- a-Ba0.68Ge0.32Ox: ML-r2SCAN (remark: a learned potential made the glass) static dielectric constant 14.3